Estimates, from a fitted model

# ML-estimated unit-cell parameter a [angstroms]; ML-estimated thermal conductivity [W/mK]; ML-estimated Debye θ [K]; ML-estimated formation enthalpy [eV/atom]
SrBVO5 [P3121]: 7.5 2.71 473 -2.8
LaBiTeO6 [P-31c]: 5.28 2.48 339 -2.0
Ni0.3Au0.7 [Fm-3m]: 3.76 94 209 0.03
BaNdCo2O6 [P4/mmm]: 3.90 6.1 435 -2.2
CaFe4Sb8 [I4/mmm]: 8.2 1.64 293 -0.20
HgSc2Se4 [Fd-3m]: 11.0 1.36 199 -1.4
NiCuGeAs [P4/nmm]: 4.05 23.0 315 -0.22
FeNiO2 [Fm-3m]: 3.90 10.1 480 -1.4
GeOs [P2_13]: 5.14 5.9 305 -0.09
CsCaFeF6 [Fd-3m]: 9.8 1.89 298 -3.3
Mo0.7464Ti4.2296Si2.936Al0.088 [P6_3/mcm]: 7.6 12.0 573 -0.79
Mg0.97Fe1.78Al0.2O4 [Fd-3m]: 8.7 7.8 626 -2.3
Ti4Ag2Si [Fd-3m]: 9.9 4.78 353 -0.31
Sr0.4La0.6CoO2.934 [Pm-3m]: 3.92 5.9 450 -2.3
MgAu2C4N4 [P6_222]: 6.5 2.91 191 0.18
SbCdAg2 [Fm-3m]: 6.5 31.1 147 -0.05
Lu2Al8Co [P4/mmm]: 4.39 36.7 442 -0.43
RuNiRhPd [Fm-3m]: 3.47 59 398 0.04
MnCoO2 [R-3m]: 3.38 6.7 471 -1.7
Pr0.92Sm0.08Co9Si4 [I4/mcm]: 8.0 7.1 448 -0.46
Zr5PdGa3 [P6_3/mcm]: 8.8 9.0 307 -0.68
Ce2Pb2S7 [Fd-3m]: 9.3 0.85 229 -1.4
Sn4As2.95P0.05 [R-3m]: 4.06 21.3 238 -0.11
Ca3LuAl3O9 [P6_3cm]: 8.4 2.98 528 -3.5
Cu0.0095Fe0.0005Bi2TeSe2 [R-3m]: 4.22 0.94 168 -0.26
Cu0.05Ga0.95 [Fm-3m]: 8.2 48.8 285 -0.05
LiP3H6Se2O14 [R-3m]: 8.3 1.41 363 -1.6
Sc2BRu2 [I4/mmm]: 6.4 23.7 406 -0.65
Eu2MnSi2S6O [P-42_1m]: 9.7 1.41 277 -1.7
PrS6O12 [I4/m]: 10.8 1.84 269 -1.6
CaCo0.3544Ru1.0631Ir0.4725As2 [I4/mmm]: 4.28 9.5 263 -0.67
Ba4Mn3Br2O8 [I4/mmm]: 4.80 2.07 291 -2.6